Neural-network predictions for known or invented materials (not first-principles results).

Within ML-r²SCAN with HSE06 band edges, Al_{C} in C8H16Cl2N4O2 (P21) (in the growth environment that most promotes this defect) (remark: further charges may be stable) is found to have a formation energy with Fermi level at valence band top (charge +1) of 1.90 eV.

Sb_{i} in ordered In0.875Al0.125Sb (F-43m) (in the growth environment that most promotes this defect) was studied in ML-r²SCAN+rVV10 with HSE06 band edges (remark: further charges may be stable), where its formation energy with Fermi level at valence band top (charge +1) equals 2.39 eV.

Tb_{Bi} in BiAl3(BS3)4 (R32) (in the growth environment that most promotes this defect) was studied in ML-r²SCAN with HSE06 band edges (remark: further charges may be stable), where its formation energy with Fermi level at valence band top (charge +1) equals 0.02 eV.

Within ML-r²SCAN+rVV10 with HSE06 band edges, Er_{Zn} in ZnAlSbTe (R3m) (in the growth environment that most promotes this defect) (remark: further charges may be stable) is found to have a formation energy with Fermi level at valence band top (charge +1) of 0.97 eV.

Within ML-r²SCAN with HSE06 band edges, Sr on Ag's site in Ag7TaS6 (Pc) (in the growth that favours it most) (remark: further charges may be stable) is found to have a formation energy with Fermi level at valence band top (charge +1) of -0.14 eV.

O_{As} in Sr3As4 (Fdd2) (in the growth environment that most promotes this defect) was studied in ML-r²SCAN+rVV10 with HSE06 band edges (remark: further charges may be stable), where its formation energy with Fermi level at valence band top (charge +1) equals 1.54 eV.

Interstitial H in Cu6Zn3Sn3Se4S8 (Cm) (in the growth that favours it most) was studied in ML-r²SCAN with HSE06 band edges (remark: further charges may be stable), where its formation energy with Fermi level at valence band top (charge +1) equals 0.93 eV.

Pr_{Cd} in ordered CdTe0.5Se0.5 (P-4m2) (in the growth environment that most promotes this defect) was studied in ML-r²SCAN+rVV10 with HSE06 band edges (remark: further charges may be stable), where its formation energy with Fermi level at valence band top (charge +1) equals 0.20 eV.

Al on Mg's site in CdMg3Se4 (P-4m2) (in the growth that favours it most) was studied in ML-r²SCAN+rVV10 with HSE06 band edges (remark: further charges may be stable), where its formation energy with Fermi level at valence band top (charge +1) equals -1.85 eV.

Within ML-r²SCAN with HSE06 band edges, interstitial F in GaFeF6 (R-3) (in the growth that favours it most) (remark: further charges may be stable) is found to have a formation energy with Fermi level at valence band top (charge +1) of 1.23 eV.

N on O's site in SnTe3O8 (Ia-3) (in the growth that favours it most) was studied in ML-r²SCAN with HSE06 band edges (remark: further charges may be stable), where its formation energy with Fermi level at valence band top (charge +1) equals 2.23 eV.

Within ML-r²SCAN with HSE06 band edges, S_{N} in Mg4ZrN4 (P-1) (in the growth environment that most promotes this defect) (remark: further charges may be stable) is found to have a formation energy with Fermi level at valence band top (charge +1) of -1.13 eV.

La_{Ba} in BaSiN2 (P21/c) (in the growth environment that most promotes this defect) was studied in ML-r²SCAN with HSE06 band edges (remark: further charges may be stable), where its formation energy with Fermi level at valence band top (charge +1) equals -1.96 eV.

Within ML-r²SCAN with HSE06 band edges, H_{i} in Ge(TeO3)2 (P21/c) (in the growth environment that most promotes this defect) (remark: further charges may be stable) is found to have a formation energy with Fermi level at valence band top (charge +1) of -1.92 eV.

Al_{Ti} in TiO2 (C2/m) (in the growth environment that most promotes this defect) was studied in ML-r²SCAN with HSE06 band edges (remark: further charges may be stable), where its formation energy with Fermi level at valence band top (charge +1) equals 0.72 eV.